orthorhombic ZrAuMgGa in Pmmm, no. 47
functional: ML-DFT-r2SCAN
largest principal plasma frequency: 5.39 eV

orthorhombic Y6Bi2Al in Immm, no. 71
functional: ML-DFT-r2SCAN
largest principal plasma frequency: 1.67 eV

Ru3V2O in R-3m
functional: ML-DFT-r2SCAN
largest principal plasma frequency: 4.27 eV

trigonal HgSbBi in P3m1, no. 156
functional: ML-r2SCAN+rVV10
largest principal plasma frequency: 6.28 eV

Cu3Sn in P-1
functional: ML-DFT-r2SCAN
largest principal plasma frequency: 6.60 eV

YPd4Zn2Al in R-3m
functional: ML-DFT-r2SCAN
largest principal plasma frequency: 6.10 eV

orthorhombic Y2Zn2Fe3Si2Rh2 in Fmmm, no. 69
functional: ML-DFT-r2SCAN
largest principal plasma frequency: 2.48 eV

triclinic Fe2Pd3Ru3Pt2Rh in P1, no. 1
functional: ML-DFT-r2SCAN
largest principal plasma frequency: 3.47 eV